Estimates for ideal, clean interfaces

iron rhodium (100)/iridium (111); ML-estimated r2SCAN+rVV10; interfacial work of separation: 5.28 J/m2
titanium (10-11)/Ta<sub>3</sub>B<sub>2</sub> (111); ML-estimated r2SCAN+rVV10; interfacial work of separation: 5.38 J/m2
scandium dodecaboride (110)/zirconium monosulfide (001); ML-estimated r2SCAN+rVV10; interfacial work of separation: 1.73 J/m2
P-31m SrSb2O6(11-20) on Fm-3m ZrO2(111); ML-estimated r2SCAN+rVV10; interfacial work of separation: 1.92 J/m2
niobium digermanide (10-11)/osmium (10-11); ML-estimated r2SCAN+rVV10; interfacial work of separation: 4.98 J/m2
Cmcm NiB(010) on P6222 TaGe2(0001); ML-estimated r2SCAN+rVV10; interfacial work of separation: 2.78 J/m2
Pm-3m SrTl(110) on F-43m AlAs(110); ML-estimated r2SCAN+rVV10 (remark: this method failed a lab check: work of separation); interfacial work of separation: 1.32 J/m2
R-3m As(0001) on P6/mmm BaAg5(0001); ML-estimated r2SCAN+rVV10; interfacial work of separation: 0.96 J/m2
Pm-3m ScAl3(111) on P3121 GeO2(10-10); ML-estimated r2SCAN+rVV10 (remark: this method failed a lab check: work of separation); interfacial work of separation: 2.91 J/m2
cobalt aluminide (110)/RbLuO<sub>2</sub> (10-14); ML-estimated r2SCAN+rVV10 (remark: this method failed a lab check: work of separation); interfacial work of separation: 0.57 J/m2
SmSI (0001)/tellurium dioxide (110); ML-estimated r2SCAN+rVV10; interfacial work of separation: 0.18 J/m2
P6/mmm BaAg5(10-10) on P63/mmc Dy(10-10); ML-estimated r2SCAN+rVV10; interfacial work of separation: 2.23 J/m2
Ti<sub>2</sub>AlC (0001)/cadmium cyanamide (01-12); ML-estimated r2SCAN+rVV10 (remark: this method failed a lab check: work of separation); interfacial work of separation: 3.52 J/m2
R-3m Bi2Te2S(0001) on R-3 BiI3(0001); ML-estimated r2SCAN+rVV10; interfacial work of separation: 0.24 J/m2
Co<sub>2</sub>FeAl (110)/titanium trialuminide (001); ML-estimated r2SCAN+rVV10; interfacial work of separation: 3.82 J/m2
aluminum (111)/tungsten carbide-structured tantalum nitride (10−10) interface; ML-estimated r2SCAN+rVV10 (remark: this method has passed no lab check, and failed one on pairs that react); interfacial work of separation: 1.79 J/m2
Ru<sub>5</sub>Si<sub>3</sub> (010)/YGa<sub>2</sub> (10-11); ML-estimated r2SCAN+rVV10; interfacial work of separation: 3.4 J/m2
CuPd (110)/lithium gallate (100) interface; ML-estimated r2SCAN+rVV10 (remark: this method failed a lab check: a work of adhesion's change between two substrates); interfacial work of separation: 1.74 J/m2
beryllium selenide (110)/strontium nitride iodide (10-14); ML-estimated r2SCAN+rVV10; interfacial work of separation: 0.41 J/m2
zirconium monogermanide (001)/platinum (110); ML-estimated r2SCAN+rVV10; interfacial work of separation: 4.22 J/m2
Ba<sub>2</sub>ZnN<sub>2</sub> (001)/hexagonal cadmium sulfide (10-10); ML-estimated r2SCAN+rVV10; interfacial work of separation: 0.99 J/m2
titanium digermanide (010)/ruthenium aluminide (111); ML-estimated r2SCAN+rVV10; interfacial work of separation: 4.76 J/m2
barium trisulfide (001)/hafnium oxide (001) (Pbca); ML-estimated r2SCAN+rVV10; interfacial work of separation: 0.74 J/m2
LiPb (10-11)/Ti<sub>3</sub>Se<sub>4</sub> (11-20); ML-estimated r2SCAN+rVV10; interfacial work of separation: 0.78 J/m2